Machine-learning estimates, not calculations

ML-predicted hybrid DFT (HSE06) gives the Ta–Mn complex (Ta$_\text{Hf}$–Mn$_\text{Hf}$) in o-HfO$_2$ [Pca2$_1$, No. 29] an E$_{bind}$ for neutral defects (positive if bound) of 2.83 eV.
surrogate hybrid DFT (HSE06) predicts that Fe on Al's site next to interstitial Cu in alpha-Al2O3 [R-3c] has an E$_{bind}$ for Fe$_\text{Al}^{-1}$ + Cu$_\text{i}^{+1}$ → (Fe$_\text{Al}$-Cu$_\text{i}$)$^{0}$ (positive if bound) of 1.12 eV.
surrogate hybrid DFT (HSE06) predicts that the Cl–N complex (Cl$_\text{i}$–N$_\text{O}$) in argutite (GeO$_2$) has an E$_{bind}$ for p-type limit, E$_F$ = E$_v$ (positive if bound) of -0.4 eV.
surrogate hybrid DFT (HSE06) gives the S–S complex (S$_\text{Si}$–S$_\text{C}$) in 4H-SiC [P6$_3$mc, No. 186] an E$_{bind}$ for neutral defects (positive if bound) of 1.82 eV.
surrogate hybrid DFT (HSE06) gives the vacancy–Sr complex (V$_\text{Ti}$–Sr$_\text{Ti}$) in rutile (TiO$_2$) an E$_{bind}$ for Sr$_\text{Ti}^{-2}$ + V$_\text{Ti}^{-2}$ → (Sr$_\text{Ti}$-V$_\text{Ti}$)$^{-4}$ (positive if bound) of 0.89 eV.